Machine-learning estimates, not calculations

body-centered cubic Ta(100) grown on tetragonal MoO2(101) by ML-predicted r2SCAN+rVV10 -> work of separation 3.88 J/m2
P-4m2 InGaAs2(100) [zincblende (110)] on P63cm GdInO3(10-10) by ML-predicted r2SCAN+rVV10 -> work of separation 0.88 J/m2
W5Si3-type V5Si3(110) grown on rock-salt ThGe(100) by ML-predicted r2SCAN+rVV10 -> work of separation 2.88 J/m2
cubic MgPd(111) grown on orthorhombic Hf3AlN(001) by ML-predicted r2SCAN+rVV10 -> work of separation 3.2 J/m2
I4/m Hf5Te4(110) on Fm-3m MgSe(100) by ML-predicted r2SCAN+rVV10 (remark: this method failed a lab check: work of separation) -> work of separation 0.76 J/m2
Li(110) on Ta2O5(100) (B-type pentoxide structure) by ML-predicted r2SCAN+rVV10 (remark: this method failed a lab check: a work of adhesion's change between two substrates) -> work of separation 1.57 J/m2
hexagonal Y5Ge3(10-10) grown on MgCu2-type ScNi2(111) by ML-predicted r2SCAN+rVV10 -> work of separation 3.24 J/m2
P63/mmc Ta2GaC(0001) on Pm-3m HoTl(110) by ML-predicted r2SCAN+rVV10 -> work of separation 3.25 J/m2